Estimates for ideal, clean interfaces

We ran ML-r2SCAN+rVV10 on tetragonal NbP(001) on a tetragonal ZrS(001) substrate and found that its ideal work of separation (W_sep) is 2.67 J/m^2.
We ran ML-r2SCAN+rVV10 on R-3m Y2C(0001) on P63/mmc C(0001) and found that its ideal work of separation (W_sep) is 1.44 J/m^2.
When P4/nmm BaHfN2(001) on Fm-3m CaO(100) is calculated with ML-r2SCAN+rVV10, the ideal work of separation (W_sep) is 0.59 J/m^2.
We ran ML-r2SCAN+rVV10 on C2/m CoGe(001) on P-6m2 WC(10-10) and found that its ideal work of separation (W_sep) is 3.79 J/m^2.
When Pmmn RuB2(001) on P31c Ge3N4(10-10) is calculated with ML-r2SCAN+rVV10 (remark: this method failed a lab check: work of separation), the ideal work of separation (W_sep) is 2.33 J/m^2.
When Cmcm ZrSi2(021) on P-3m1 Ag2F(10-10) is calculated with ML-r2SCAN+rVV10, the ideal work of separation (W_sep) is 2.07 J/m^2.
We ran ML-r2SCAN+rVV10 on C2/m Pt3Si(10-1) on R-3m NaInSe2(10-14) (remark: this method failed a lab check: work of separation) and found that its ideal work of separation (W_sep) is 1.03 J/m^2.
We ran ML-r2SCAN+rVV10 on tetragonal CaHI(001) on a tetragonal La₂O₂Te(102) substrate and found that its ideal work of separation (W_sep) is 0.26 J/m^2.
When I-4 Cu2ZnSnS4(001) on I4/mmm Sr3Ti2O7(001) is calculated with ML-r2SCAN+rVV10, the ideal work of separation (W_sep) is 1.11 J/m^2.
When tetragonal Co₂B(101) on a tetragonal ZrH₂(112) substrate is calculated with ML-r2SCAN+rVV10, the ideal work of separation (W_sep) is 3.66 J/m^2.
We ran ML-r2SCAN+rVV10 on F-43m BAs(111)A on R-3m Ba2NF(0001) and found that its ideal work of separation (W_sep) is 0.77 J/m^2.
We ran ML-r2SCAN+rVV10 on tetragonal Co₂B(110) on an orthorhombic Cu₃Sn(001) substrate and found that its ideal work of separation (W_sep) is 3.4 J/m^2.
When hexagonal YCu₅(0001) on an orthorhombic Zr₃AlN(010) substrate is calculated with ML-r2SCAN+rVV10, the ideal work of separation (W_sep) is 3.55 J/m^2.
When cubic LaSe(100) on a trigonal Mg₃Sb₂(011̄1) substrate is calculated with ML-r2SCAN+rVV10 (remark: this method failed a lab check: work of separation), the ideal work of separation (W_sep) is 0.7 J/m^2.
When Pnma Sn2S3(101) on F-43m ZnS(110) is calculated with ML-r2SCAN+rVV10, the ideal work of separation (W_sep) is 0.32 J/m^2.
We ran ML-r2SCAN+rVV10 on body-centered cubic Na(110) on a tetragonal BiOI(001) substrate (remark: this method failed a lab check: work of separation) and found that its ideal work of separation (W_sep) is 0.51 J/m^2.
When Pnma PtGe(101) on Fm-3m PbTe(110) is calculated with ML-r2SCAN+rVV10 (remark: this method failed a lab check: work of separation), the ideal work of separation (W_sep) is 1.06 J/m^2.
When Fm-3m Co2MnAl(111) on Pm-3n Mo3Si(100) is calculated with ML-r2SCAN+rVV10, the ideal work of separation (W_sep) is 4.86 J/m^2.
We ran ML-r2SCAN+rVV10 on I4/mmm MoSi2(001) on I4/mcm RbN3(001) (remark: this method failed a lab check: work of separation) and found that its ideal work of separation (W_sep) is 0.99 J/m^2.
We ran ML-r2SCAN+rVV10 on Fm-3m ThP(100) on Pnnm CuSe2(101) and found that its ideal work of separation (W_sep) is 1.84 J/m^2.
We ran ML-r2SCAN+rVV10 on Im-3m K(100) on I4/mmm Y2BiO2(101) and found that its ideal work of separation (W_sep) is 0.9 J/m^2.
We ran ML-r2SCAN+rVV10 on cubic NaCl(110) on a cubic Cu₃VS₄(110) substrate and found that its ideal work of separation (W_sep) is 0.68 J/m^2.
When L12 NbRh₃(110) on a hexagonal Ti₂AlC(0001) substrate is calculated with ML-r2SCAN+rVV10, the ideal work of separation (W_sep) is 5.42 J/m^2.
When Im-3m K(111) on P63/mmc Ti2GaN(0001) is calculated with ML-r2SCAN+rVV10, the ideal work of separation (W_sep) is 1.13 J/m^2.